Provenance: each value below was estimated by a machine-learned model emulating the named method, and none was calculated or measured. Some random noise has been added.

In the case of AlF3(10-10) (rhombohedral trifluoride structure) covered first with Ti at an areal density of 12.5 nm^-2 and then with Rh(001) (remark: not checked against measurements), the relaxed work of separation (cost per unit area of detaching the film, with the impurity on the more favourable face) from estimated r2SCAN is about 1.2 J/m2.
As for rhombohedral oxyfluoride-type YOF(0001) coated with Co(0001), with H at a coverage of 1/4 ML at the boundary (remark: this method failed a lab check: a work of adhesion's change between two substrates), the relaxed work of adhesion with estimated r2SCAN+rVV10 comes out at 0.5 J/m².
When a film of RuAl(110) on CrB-type NbB(111) with Cr impurities at 8.1e14 cm⁻² at the interface (remark: not checked against measurements) is treated with estimated r2SCAN, the impurity-modified work of separation is 4.1 J/m2.
Estimated r2SCAN+rVV10 predicts the work of separation (relaxed separated slabs minus the joined interface, per unit area, with the impurity on its preferred side) for Os(0001) on rutile-type TiO2(100) with B at an areal density of 5.9 nm^-2 where the two meet (remark: this method failed a lab check: a work of adhesion's change between two substrates) to be about 2.0 J/m².
Estimated r2SCAN+rVV10 puts the interfacial work of separation for a layer of Au(111) on a substrate of Co2Si-type Ni2Si(210) with Zr at a dose of 9.7e14 cm^-2 sandwiched between them (remark: this method has passed no lab check, and failed one on pairs that react) at about 4.1 J/m2.
Using estimated r2SCAN+rVV10, we find that the work of adhesion (energy per area to part the interface into relaxed surfaces, leaving the impurity where the energy is lower) for Ir(111) deposited over 3.0 atoms of O per square nanometre on GaN(10-10) (wurtzite structure) (remark: this method failed its lab check) is 1.60 J/m2.
The estimated r2SCAN data give the relaxed separation work (lower of the values for leaving the impurity on the film or on the substrate) for Zn(0001) in contact with NbB(111) (CrB structure) across an interface containing N impurities at 8.5e14 cm⁻² (remark: not checked against measurements) as 0.51 J/m2.
We report the estimated r2SCAN work of separation after relaxation for a layer of In(101) on a substrate of Ti5Si3(10-10) (Mn5Si3 structure) with 1.00 ML of Mn sandwiched between them (remark: not checked against measurements) as 2.5 J/m².
The interfacial work of separation (both surfaces relaxed, impurity retained by the one that binds it more strongly) that estimated r2SCAN+rVV10 assigns to the CuAu(101)-on-SiC(10-10) (4H structure) interface carrying 4.8 atoms/nm² of P (remark: this method failed its lab check) is 1.7 J/m2.
The short answer is that the estimated r2SCAN work of separation (relaxed, with the impurity staying on whichever surface gives the lower energy) for the RuAl(110)/IrO2(110) (rutile structure) boundary decorated with Cl at an areal density of 13.3 nm^-2 (remark: not checked against measurements) is 1.55 J/m².
Estimated r2SCAN+rVV10 puts the relaxed interfacial work of separation for NiAl(110) on γ-LiAlO2-type LiAlO2(100) with F at 0.59 monolayer coverage trapped beneath the film (remark: this method failed a lab check: a work of adhesion's change between two substrates) at 0.71 J/m2.
Going by estimated r2SCAN+rVV10, the relaxed work of separation for Tl(0001) on W2C(101) (ζ-Fe2N structure) with an amount of S equivalent to 1/2 ML between them (remark: this method has passed no lab check, and failed one on pairs that react) should be 1.1 J/m².
Within the estimated r2SCAN+rVV10 approximation, the relaxed separation energy per unit area for the Sn(100)/V-ended cubic perovskite-type SrVO3(001) junction incorporating Cl at 4.1 atoms per nm² (remark: this method has passed no lab check, and failed one on pairs that react) takes the value about 0.6 J/m2.
Note on Pd(111) on S-ended Ti2SC(0001) (211 MAX structure) with B impurities at 1.1e15 cm⁻² where the two meet (remark: not checked against measurements): work of separation (relaxed, with the impurity staying on whichever surface gives the lower energy) with estimated r2SCAN is 1.4 J/m2.
Applied to the Ag(001)/HfC(001) (rock salt structure) stack with 7.5e14 atoms/cm² of F between the layers (remark: not checked against measurements), estimated r2SCAN gives the work of separation as 1.2 J/m².
According to estimated r2SCAN+rVV10, the relaxed adhesion energy (work per area to split the interface, minimized over which surface keeps the impurity) for the Ag(001)-on-In2O3(0001) (corundum structure) interface carrying 13.4 P atoms per square nanometre (remark: this method failed a lab check: a work of adhesion's change between two substrates) equals 1.04 J/m2.
For the relaxed interfacial work of separation of the In(101)/Ta-ended ε-Fe2N-type Ta2N(0001) interface with 3.3 H atoms per square nanometre (remark: not checked against measurements), estimated r2SCAN yields about 2.5 J/m².
